Machine-learning estimates, not calculations

Q: What does ML-predicted HSE give for a complex of an O antisite on the Hf site and an O vacancy (O_Hf–V_O) in monoclinic ordered Hf₀.₅Zr₀.₅O₂ (Pc, No. 7) (chemically ordered alloy)?
A: The binding energy E_b (O_Hf (q = -5) + V_O (q = -1) → (O_Hf–V_O) (q = -6), positive means attraction) is 1.34 eV.

Task: estimate the ML-estimated HSE result for a complex of Cl at the S position and Hf at the Zn position (Cl_S–Hf_Zn) in cubic zinc sulfide.
Answer: binding energy E_b (Cl_S (q = +1) + Hf_Zn (q = 0) → (Cl_S–Hf_Zn) (q = +1), positive means attraction) 0.41 eV

Task: estimate the ML-HSE result for a complex of a N self-interstitial and the Ni interstitial (Nᵢ–Niᵢ) in wurtzite gallium nitride.
Answer: binding energy E_b (neutral pair from neutral constituents, positive means attraction) 0.95 eV

Q: What does ML-predicted HSE give for C on N's site next to Fe on Al's site in wurtzite AlN (P63mc)?
A: The binding energy E_b (C_N (q = +4) + Fe_Al (q = 0) → (C_N–Fe_Al) (q = +4), positive means attraction) is 1.75 eV.